{"compound": "AlSb0.875As0.125–GaSb0.9375As0.0625 heterointerface, pseudomorphic on InP(001)", "method": "ML-HSE06 + spin-orbit coupling", "remark": "this method failed a lab check", "valence-band edge of AlAs0.125Sb0.875 above that of GaAs0.0625Sb0.9375 [eV]": -0.51}
{"compound": "trigonal gallium trichloride", "space_group": "P312", "system": "at 300 K", "method": "ML-r²SCAN+U+rVV10", "monoisotopic lattice thermal conductivity [W/m·K]": 1.72}
{"compound": "YBiTe3", "space_group": "R3m", "system": "neutral Te vacancy, Te-rich", "method": "ML-r2SCAN meta-GGA", "E_form [eV]": 2.12}
{"compound": "orthorhombic CsTmCdSe3", "space_group": "Cmcm", "system": "at 300 K", "method": "ML-r²SCAN+rVV10", "monoisotopic lattice thermal conductivity [W/m·K]": 1.36}
{"compound": "Mn3PtAl2N", "space_group": "Fd-3m", "method": "ML-DFT (PBEsol)", "shear modulus G [GPa]": 115}
{"compound": "ThIr5(0001)/CaMg2As2(0001) interface", "method": "ML-r²SCAN+rVV10 with HSE06 band edges", "remark": "this method failed a lab check", "barrier height ΦBn [eV]": 0.79}
{"compound": "tetragonal LiTiRh4Al6", "space_group": "P4/mmm", "method": "ML-DFT (PBEsol)", "predicted energy band gap [eV]": 0.00}
{"compound": "Co53Fe40Ti7 metallic glass", "method": "ML-r2SCAN meta-GGA", "remark": "a learned potential made the glass; the modulus is about 15% above a fully relaxed glass's", "Young's modulus of elasticity [GPa]": 156}
{"compound": "monoclinic NbIn3S2Cl10", "space_group": "P21", "system": "point defect Se_Cl", "method": "ML-HSE06 hybrid DFT", "remark": "further charges may be stable", "acceptor ionization energy (0/-1) [eV]": 1.69}
{"compound": "Nb6SiGeS12", "space_group": "C2/m", "method": "ML-r2SCAN meta-GGA", "shear modulus G [GPa]": 42.6}
{"compound": "Na11Y3Zr3Ge2S20", "space_group": "Amm2", "method": "ML-r2SCAN meta-GGA", "ΔEf [eV/atom]": -1.63}
{"compound": "triclinic K2CdGeTeSe3", "space_group": "P-1", "method": "ML-HSE06 hybrid DFT", "predicted energy band gap [eV]": 2.24}
{"compound": "Cu3Au(111)/Co2AlSi2(0001)", "method": "ML-r²SCAN+rVV10", "remark": "this method failed a lab check", "ideal work of separation (W_sep) [J/m²]": 2.86}
{"compound": "YPd3/Ga2AsP(001) Schottky contact", "method": "ML-r2SCAN meta-GGA", "areal energy density of the interface [J/m²]": 0.26}
{"compound": "rhombohedral Au3Si2", "space_group": "R-3c", "method": "ML-r2SCAN meta-GGA", "plasma energy [eV]": 4.81}
{"compound": "monolayer ZrSe2 on Fe(110)", "method": "ML-r²SCAN+rVV10", "ideal work of separation (unrelaxed) [J/m²]": 1.62}